Estimates from a network trained on simulations for possibly hypothetical materials.

Within ML-DFT (r2SCAN), P dissolved in Al at 550 K is found to have a grain boundary segregation free energy of -0.59 eV.
LaAl0.75Sc0.25O3/SrHfO3 on Ba0.5Pb0.5TiO3(001) was studied in an ML model of a dielectric-dependent hybrid + spin-orbit coupling (remark: this method failed a lab check), where its CBO (SrHfO₃ relative to LaAl₀.₇₅Sc₀.₂₅O₃) equals -0.12 eV.